compound, space group, functional, highest thickness coupling coefficient k_t² [%]
Ac3TlO6, "Cmc2_1, No. 36", ML-DFT (r2SCAN), 0.31